Values estimated by a neural network for known or invented materials (not first-principles results):

ML-r2SCAN+rVV10 gives MoB(001) on top of CuGaS2(101) (remark: this method failed a lab check) a separation work of 1.4 J/m2.

ML-r2SCAN+rVV10 gives R3m BaTiO3(11-20) on I4/mmm Ba2ZrS4(110) (remark: this method failed a lab check) a separation work of 1.2 J/m2.

ML-r2SCAN+rVV10 predicts that hexagonal MoS2(0001) on top of SrWO4(112) (remark: this method failed a lab check) has a separation work of 0.3 J/m2.

ML-r2SCAN+rVV10 predicts that P63mc InN(11-20) on F-43m ErNiSb(110) (remark: this method failed a lab check) has a separation work of 2.0 J/m2.

ML-r2SCAN+rVV10 predicts that P-4m2 AlInAs2(100) [zincblende (110)] on Fm-3m NaH(100) (remark: this method failed a lab check) has a separation work of 0.6 J/m2.

ML-r2SCAN+rVV10 predicts that Pm-3m ScPd3(110) on P42/mnm GeO2(100) (remark: this method failed a lab check) has a separation work of 1.8 J/m2.

ML-r2SCAN+rVV10 gives GeAsSe(001) on top of CaNb2O6(100) (remark: this method failed a lab check) a separation work of 0.3 J/m2.

ML-r2SCAN+rVV10 gives Ni3Si(100) on top of SrCN2(01-12) (remark: this method failed a lab check) a separation work of 1.2 J/m2.

ML-r2SCAN+rVV10 gives SrS(100) on top of Ba3In2O6(001) (remark: this method failed a lab check) a separation work of 0.8 J/m2.

ML-r2SCAN+rVV10 predicts that Fd-3m CoAl2O4(100) on P63mc AlN(10-10) (remark: this method failed a lab check) has a separation work of 3.2 J/m2.

ML-r2SCAN+rVV10 predicts that Fd-3m Si(111) on P-3m1 BaMg2Sb2(0001) (remark: this method failed a lab check) has a separation work of 1.4 J/m2.

ML-r2SCAN+rVV10 gives monoclinic Al2O3(100) on top of TeO2(100) (remark: this method failed a lab check) a separation work of 0.5 J/m2.

ML-r2SCAN+rVV10 predicts that CoSi2(111) on top of LaOF(101) (remark: this method failed a lab check) has a separation work of 1.2 J/m2.

ML-r2SCAN+rVV10 gives Na3OCl(110) on top of PrBr3(10-10) (remark: this method failed a lab check) a separation work of 0.3 J/m2.

ML-r2SCAN+rVV10 gives Ba2Nb5O9(001) on top of LiF(100) (remark: this method failed a lab check) a separation work of 0.9 J/m2.

ML-r2SCAN+rVV10 predicts that rhombohedral LaAlO3(01-12) on top of Cs2Se3(010) (remark: this method failed a lab check) has a separation work of 0.8 J/m2.